Surrogate-model predictions for materials that may not exist:

[ML-r²SCAN] rhombohedral GaNb2P [R3m, No. 160]: Drude plasma energy ħΩ_p = 2.45 eV
[ML-r²SCAN] hexagonal GaN2ZnZr4 [P-6m2, No. 187]: Drude plasma energy ħΩ_p = 3.30 eV